amorphous molybdenum-cobalt-gallium alloy (60 at.% Mo, 23 at.% Co and 17 at.% Ga) | ML-r2SCAN (remark: a learned potential made the glass; the modulus is about 15% above a fully relaxed glass's) | elastic modulus: 161 GPa
a-Ta18.7Ge4.2Hf3.9Ti3.3O69.8 | ML-r2SCAN+rVV10 (remark: a learned potential made the glass) | elastic modulus: 94 GPa
a-Zn13.9Ga9.8Sn9.4In7.8O59.1 | ML-r2SCAN+rVV10 (remark: a learned potential made the glass) | elastic modulus: 110 GPa
a-Si28.2La6.9Zr3O40.2N21.7 | ML-r2SCAN+rVV10 (remark: a learned potential made the glass) | elastic modulus: 112 GPa
amorphous P28Ge25Se47 | ML-r2SCAN+rVV10 (remark: a learned potential made the glass) | elastic modulus: 22.9 GPa
a-In21.5Al13.3Si4.3O60.9 | ML-r2SCAN+rVV10 (remark: a learned potential made the glass) | elastic modulus: 112 GPa
a-Si:H (72 at.% Si and 28 at.% H, density 2.285 g/cm³) | ML-r2SCAN+rVV10 (remark: a learned potential made the glass) | elastic modulus: 98 GPa
a-Al41.1Si2.7B1.4O26.3N28.5 | ML-r2SCAN+rVV10 (remark: a learned potential made the glass) | elastic modulus: 201 GPa
amorphous germanium-arsenic-tellurium-sulfur (18 at.% Ge, 15 at.% As, 17 at.% Te and 50 at.% S) | ML-r2SCAN+rVV10 (remark: a learned potential made the glass) | elastic modulus: 16.2 GPa
a-Zn20.6Ta9.8W4.5Al2.6O62.5 | ML-r2SCAN+rVV10 (remark: a learned potential made the glass) | elastic modulus: 81 GPa
a-Hf22.78Al12.1Ba0.71O64.41 | ML-r2SCAN+rVV10 (remark: a learned potential made the glass) | elastic modulus: 150 GPa
amorphous zirconium-copper-silicon alloy (38 at.% Zr, 34 at.% Cu and 28 at.% Si) | ML-r2SCAN (remark: a learned potential made the glass; the modulus is about 15% above a fully relaxed glass's) | elastic modulus: 124 GPa
amorphous iron-cobalt-tantalum-boron alloy (57 at.% Fe, 16 at.% Co, 11 at.% Ta and 16 at.% B) | ML-r2SCAN (remark: a learned potential made the glass; the modulus is about 15% above a fully relaxed glass's) | elastic modulus: 170 GPa
a-SiC0.463N0.976 (density 2.552 g/cm³) | ML-r2SCAN+rVV10 (remark: a learned potential made the glass) | elastic modulus: 208 GPa
amorphous magnesium-tungsten alloy (58 at.% Mg and 42 at.% W, density 2.644 g/cm³) | ML-r2SCAN+rVV10 (remark: a learned potential made the glass) | elastic modulus: 106 GPa
amorphous Cu69Ge31 oxide | ML-r2SCAN+rVV10 (remark: a learned potential made the glass) | elastic modulus: 68 GPa
a-Zr24.9Al8.9Hf5.1O36.7N24.4 | ML-r2SCAN+rVV10 (remark: a learned potential made the glass) | elastic modulus: 153 GPa
a-Si19.2Ge10.8Zn4.9O65 | ML-r2SCAN+rVV10 (remark: a learned potential made the glass) | elastic modulus: 57 GPa
amorphous W48Zn21Sn21Zr10 oxide | ML-r2SCAN+rVV10 (remark: a learned potential made the glass) | elastic modulus: 61 GPa
amorphous boron-carbon (19 at.% B and 81 at.% C, density 2.284 g/cm³) | ML-r2SCAN+rVV10 (remark: a learned potential made the glass) | elastic modulus: 287 GPa
a-In$_{0.46}$Zn$_{0.41}$Bi$_{0.13}$O$_{1.295}$ | ML-r2SCAN+rVV10 (remark: a learned potential made the glass) | elastic modulus: 88 GPa
amorphous S80B10Al10 oxide | ML-r2SCAN+rVV10 (remark: a learned potential made the glass) | elastic modulus: 42.5 GPa
a-Hf21.7Sr4.9Zr4.5Si3.8O65 | ML-r2SCAN+rVV10 (remark: a learned potential made the glass) | elastic modulus: 118 GPa
amorphous iron-molybdenum-silicon alloy (83 at.% Fe, 8 at.% Mo and 9 at.% Si) | ML-r2SCAN (remark: a learned potential made the glass; the modulus is about 15% above a fully relaxed glass's) | elastic modulus: 151 GPa